A fitted model's guesses for materials that may not exist

With ML-r2SCAN+rVV10, we obtain for amorphous indium hafnium gallium oxide (Hf/(In+Hf+Ga) = 0.27, Ga/(In+Hf+Ga) = 0.07) (remark: a learned potential made the glass) a density of 7.50 g/cm3.